Surrogate-model predictions (not first-principles results):

ML-r²SCAN+rVV10 predicts that triclinic CdCuSi9As5P8 [P-1, no. 2] has an electron band mass of 0.46 mₑ.
ML-r2SCAN meta-GGA predicts that monoclinic K2RhF8 [C2/m, no. 12] has an estimated band gap of 0.66 eV.